Neural-network predictions for materials that may not exist (not first-principles results):

crystal	space group	functional	remark	result
Mg<sub>5</sub>Ni<sub>3</sub>Ca<sub>2</sub>	Ibam	ML-r2SCAN	-	bulk resistivity at room temperature 19.9 uOhm cm
two-layer Ni<sub>2</sub>SbSe<sub>2</sub> slab	-	ML-r²SCAN+rVV10	this method failed a lab check	work of separation 0.492 J/m^2
NbC(110)–V(110) interface	-	ML-r²SCAN+rVV10	this method failed a lab check	work of separation 5.51 J/m^2
MoS<sub>2</sub> monolayer in contact with Ta(110)	-	ML-r²SCAN+rVV10	-	unrelaxed work of separation W<sub>sep</sub> 2.43 J/m^2